Output of a DFT surrogate for materials that may not exist:

At the ML-HSE level, LaAg3Al4O12 (Im-3) shows an electronic part of the relative permittivity (εel) of 5.27.
According to ML-r²SCAN with hybrid band edges, amorphous Ga2O3 on Si3Ge (remark: a learned potential made the glass; this method failed a lab check) has a conduction-edge offset (Ga2O3 relative to Si3Ge) of -0.42 eV.
According to ML-r²SCAN, CeSr2O4 (Pbam) has a CBM effective mass of 39 mₑ.
At the ML-r²SCAN level, Rh4RuCe2B4(010) (Fmmm) shows an E_vac − EF of 2.98 eV.
According to ML-GGA-PBEsol, Au8In3ZnMn3 (P-1) has a bulk modulus B of 115 GPa.
According to ML-r²SCAN, Pd6Mg2As(031) (Immm) has a surface energy of 1.26 J m⁻².
According to ML-r²SCAN with HSE06 band edges, Sc on Te's site in Sc2TeO6 (P321) (remark: further charges may be stable) has a trap level Et − Ev (0/1−) of 1.37 eV.
At the ML-r²SCAN+rVV10 with HSE06 band edges level, the SrZn2P2(0001)/SrBi2O4(100) heterointerface shows a valence band step from SrBi2O4 to SrZn2P2 of 2.08 eV.
According to ML-r²SCAN+rVV10, ZnCd2Te3 (Cc) has a mean κ_lat at 300 K with no phonon–isotope scattering (r2SCAN phonon BTE) of 4.1 W/mK.
At the ML-r²SCAN level, Ba8CaMgTe10 (P212121) shows a CBM effective mass of 0.58 mₑ.
At the ML-r²SCAN level, SnAgPdMg (F-43m) shows a shear modulus of 27.0 GPa.
At the ML-r²SCAN level, SrMgCrMoO6 (R3m) shows a plasma energy ħω_p of 1.28 eV.